{"formula": "TlLi2PoBr4", "sg": "Pmn2_1", "xc": "ML-r2SCAN+rVV10", "hole mass [m_e]": 1.56}
{"formula": "Zr2CeN4", "sg": "Pnma", "xc": "ML-r2SCAN+rVV10", "hole mass [m_e]": 1.23}
{"formula": "Ag2PdMo2O8", "sg": "P-1", "xc": "ML-r²SCAN", "hole mass [m_e]": 3.20}
{"formula": "PaGdRa2O6", "sg": "Fm-3m", "xc": "ML-r²SCAN", "hole mass [m_e]": 1.38}
{"formula": "Rh3LiRbFr2F13", "sg": "Ibca", "xc": "ML-r²SCAN", "hole mass [m_e]": 11.0}
{"formula": "AlFeNi2O6", "sg": "P1", "xc": "ML-r2SCAN+U", "hole mass [m_e]": 2.31}
{"formula": "PdSbVO6", "sg": "P1", "xc": "ML-r²SCAN", "hole mass [m_e]": 4.1}
{"formula": "Bi2ZnTi2ZrO10", "sg": "P312", "xc": "ML-r²SCAN", "hole mass [m_e]": 1.13}
{"formula": "NdLiSe2", "sg": "I4/mmm", "xc": "ML-r2SCAN+rVV10", "hole mass [m_e]": 0.71}
{"formula": "Mg5Cr(PO4)6", "sg": "P1", "xc": "ML-r2SCAN+U", "hole mass [m_e]": 9.4}
{"formula": "Cd2YAsSe2", "sg": "C2", "xc": "ML-r2SCAN+rVV10", "hole mass [m_e]": 0.61}
{"formula": "Zn5Al12Be2S25", "sg": "C2/m", "xc": "ML-r2SCAN+rVV10", "hole mass [m_e]": 1.33}
{"formula": "La2H3C6O12F3", "sg": "R3", "xc": "ML-r²SCAN", "hole mass [m_e]": 9.8}
{"formula": "In2NiGeO6", "sg": "Pc", "xc": "ML-r2SCAN+U+rVV10", "hole mass [m_e]": 5.9}
{"formula": "BeZnMgS3", "sg": "Cc", "xc": "ML-r2SCAN+rVV10", "hole mass [m_e]": 1.07}
{"formula": "C7H16In9O", "sg": "Cc", "xc": "ML-r2SCAN+rVV10", "hole mass [m_e]": 2.03}
{"formula": "Be5Sb2Te4", "sg": "Pnma", "xc": "ML-r2SCAN+rVV10", "hole mass [m_e]": 0.37}
{"formula": "Fr2PdBr6", "sg": "Fm-3m", "xc": "ML-r2SCAN+rVV10", "hole mass [m_e]": 2.32}
{"formula": "TiMnO4", "sg": "Cccm", "xc": "ML-r2SCAN+U", "hole mass [m_e]": 2.18}
{"formula": "Sb2N7H12Cl", "sg": "P-1", "xc": "ML-r2SCAN+rVV10", "hole mass [m_e]": 4.6}
{"formula": "Mg2CoO4", "sg": "Cmmm", "xc": "ML-r2SCAN+U", "hole mass [m_e]": 2.48}
{"formula": "V5O9B", "sg": "Cmc2_1", "xc": "ML-r2SCAN+U", "hole mass [m_e]": 12.3}
{"formula": "YNbO8S2", "sg": "Cmce", "xc": "ML-r²SCAN", "hole mass [m_e]": 2.10}
{"formula": "BiAcTl2S4", "sg": "P2/m", "xc": "ML-r2SCAN+rVV10", "hole mass [m_e]": 0.41}
{"formula": "KAsAt6", "sg": "R-3", "xc": "ML-r²SCAN", "hole mass [m_e]": 0.97}
{"formula": "PdRb4Si2Se7", "sg": "P-1", "xc": "ML-r²SCAN", "hole mass [m_e]": 4.7}
{"formula": "Sr6Ge5Te4As10", "sg": "P2_1/c", "xc": "ML-r2SCAN+rVV10", "hole mass [m_e]": 0.90}
{"formula": "Tl4SiTe4", "sg": "P4_2/nmc", "xc": "ML-r2SCAN+rVV10", "hole mass [m_e]": 0.49}
{"formula": "SrLaLiTe3", "sg": "P-1", "xc": "ML-r2SCAN+rVV10", "hole mass [m_e]": 0.90}
{"formula": "In2CdAs2O7", "sg": "C2", "xc": "ML-r²SCAN", "hole mass [m_e]": 2.90}
{"formula": "Ba4AlGaHO6F", "sg": "Pmn21", "xc": "ML-r²SCAN", "hole mass [m_e]": 5.0}
{"formula": "Co12V2Nb4Be3O34", "sg": "I4", "xc": "ML-r2SCAN+U", "hole mass [m_e]": 19.1}